Predictions of a model fitted to DFT

amorphous 41.5Al2O3–21.1Ga2O3–21.1ZnO–16.3MgO (mol%)
functional: ML-r2SCAN+rVV10
remark: a learned potential made the glass
Young's modulus: 127 GPa

amorphous Si35Te38S27
functional: ML-r2SCAN+rVV10
remark: a learned potential made the glass
Young's modulus: 16.0 GPa

amorphous Zn66In21Si13 oxide
functional: ML-r2SCAN+rVV10
remark: a learned potential made the glass
Young's modulus: 93 GPa

amorphous 51TiO2–25ZrO2–24SiO2 (mol%)
functional: ML-r2SCAN+rVV10
remark: a learned potential made the glass
Young's modulus: 106 GPa

amorphous Te12As8Se80
functional: ML-r2SCAN+rVV10
remark: a learned potential made the glass
Young's modulus: 13.2 GPa

glassy Si₀.₆Mg₀.₂₂Y₀.₀₉Al₀.₀₉O₀.₂₈N₀.₉₄
functional: ML-r2SCAN+rVV10
remark: a learned potential made the glass
Young's modulus: 185 GPa

amorphous 53.8Y2O3–24.6SiO2–21.5ZrO2 (mol%)
functional: ML-r2SCAN+rVV10
remark: a learned potential made the glass
Young's modulus: 112 GPa

amorphous Al0.79La0.21O1.018N0.321
functional: ML-r2SCAN+rVV10
remark: a learned potential made the glass
Young's modulus: 133 GPa

amorphous 77.3TiO2–22.7Y2O3 (mol%)
functional: ML-r2SCAN+rVV10
remark: a learned potential made the glass
Young's modulus: 121 GPa

Ga49Ni41Nb10 glass
functional: ML-r2SCAN
remark: a learned potential made the glass; the modulus is about 15% above a fully relaxed glass's
Young's modulus: 114 GPa

amorphous Ga44Ge14Se42
functional: ML-r2SCAN+rVV10
remark: a learned potential made the glass
Young's modulus: 55 GPa

amorphous Al42Hf30Si28 oxynitride with 10% N
functional: ML-r2SCAN+rVV10
remark: a learned potential made the glass
Young's modulus: 132 GPa

amorphous N85P6Si9 at 3.046 g/cm³
functional: ML-r2SCAN+rVV10
remark: a learned potential made the glass
Young's modulus: 376 GPa

amorphous Ge68Nb22Ga10 oxide
functional: ML-r2SCAN+rVV10
remark: a learned potential made the glass
Young's modulus: 49.4 GPa

amorphous Si14Te73Se13
functional: ML-r2SCAN+rVV10
remark: a learned potential made the glass
Young's modulus: 17.0 GPa

amorphous Hf0.62Sc0.25Al0.13O1.207N0.402
functional: ML-r2SCAN+rVV10
remark: a learned potential made the glass
Young's modulus: 155 GPa

amorphous Ag16Al9Se75
functional: ML-r2SCAN+rVV10
remark: a learned potential made the glass
Young's modulus: 24.5 GPa

amorphous As46S45Se9
functional: ML-r2SCAN+rVV10
remark: a learned potential made the glass
Young's modulus: 15.3 GPa

amorphous H29B51Si20 at 2.020 g/cm³
functional: ML-r2SCAN+rVV10
remark: a learned potential made the glass
Young's modulus: 123 GPa

amorphous Zn64Hf17Mg14In5 oxide
functional: ML-r2SCAN+rVV10
remark: a learned potential made the glass
Young's modulus: 105 GPa

amorphous As24Ge24Se52
functional: ML-r2SCAN+rVV10
remark: a learned potential made the glass
Young's modulus: 19.6 GPa

amorphous La77Al13B10 oxide
functional: ML-r2SCAN+rVV10
remark: a learned potential made the glass
Young's modulus: 80 GPa

amorphous 41.7Al2O3–48.5SiO2–9.8Y2O3 (mol%)
functional: ML-r2SCAN+rVV10
remark: a learned potential made the glass
Young's modulus: 109 GPa

amorphous Sn41In30Pb15Ga14 oxide
functional: ML-r2SCAN+rVV10
remark: a learned potential made the glass
Young's modulus: 96 GPa

amorphous Si57Na20Al13Ti10 oxide
functional: ML-r2SCAN+rVV10
remark: a learned potential made the glass
Young's modulus: 62 GPa

Fe64Ti22P14 glass
functional: ML-r2SCAN
remark: a learned potential made the glass; the modulus is about 15% above a fully relaxed glass's
Young's modulus: 140 GPa

amorphous 94P2O5–6Ta2O5 (mol%)
functional: ML-r2SCAN+rVV10
remark: a learned potential made the glass
Young's modulus: 58 GPa

amorphous 68SiO2–20ZrO2–12WO3 (mol%)
functional: ML-r2SCAN+rVV10
remark: a learned potential made the glass
Young's modulus: 60 GPa

amorphous 61.1SiO2–25.7Nb2O5–13.2Y2O3 (mol%)
functional: ML-r2SCAN+rVV10
remark: a learned potential made the glass
Young's modulus: 71 GPa

amorphous Ta46P37Y17 oxide
functional: ML-r2SCAN+rVV10
remark: a learned potential made the glass
Young's modulus: 73 GPa

amorphous Ge24Te43Se33
functional: ML-r2SCAN+rVV10
remark: a learned potential made the glass
Young's modulus: 17.3 GPa

amorphous Ni87Al13 oxynitride with 50% N
functional: ML-r2SCAN+rVV10
remark: a learned potential made the glass
Young's modulus: 116 GPa